Output of a DFT surrogate

Task: estimate the ML-r²SCAN, from the Fermi surface result for Ag4B9Ir3Pd3O9 [P-3m1].
Answer: average Drude plasma frequency 2.2 eV

Q: What does ML-r²SCAN+rVV10 with HSE06 band edges give for the single-layer SnS/Ru(10-11) interface (remark: this method failed a lab check)?
A: The ΦBn is 0.7 eV.